Predictions of a model fitted to DFT for materials that may not exist (not simulated directly):

ML-r2SCAN+U run on Co3Fe2Hf10O25 (P31m, trigonal), temperature: 300 K finished: isotope-pure lattice thermal conductivity (LTC) = 4.4 W/m·K
ML-HSE06 run on N3H12Al2P3O12 (C2/c, monoclinic) finished: ε_inf = 2.42
ML-r2SCAN run on In2BiO5 (P1, triclinic) finished: high-frequency dielectric constant ε∞ (r2SCAN) = 5.60
ML-r2SCAN+rVV10 with HSE06 band edges run on NaMgAs(001)/Sr2TiO4(001) stack finished: VBO (NaMgAs relative to Sr2TiO4) = 2.08 eV
ML-r2SCAN run on SnIn4BiS8 (R3m, rhombohedral), neutral S vacancy defect, sulfur-rich environment finished: formation energy = 1.14 eV
ML-r2SCAN run on MgSr2N2 (I4/mmm, tetragonal), temperature: 300 K finished: isotope-pure lattice thermal conductivity (LTC) = 7.3 W/m·K
ML-r2SCANh run on Be3BaO4 (P-62c, hexagonal) finished: estimated bandgap = 5.38 eV
ML-HSE06 + spin-orbit coupling run on GaAs0.9375Sb0.0625/Al0.1875Ga0.8125As interface, (001) orientation, at the in-plane lattice constant of GaAs (remark: this method failed a lab check) finished: VBO (GaAs0.9375Sb0.0625 relative to Al0.1875Ga0.8125As) = 0.22 eV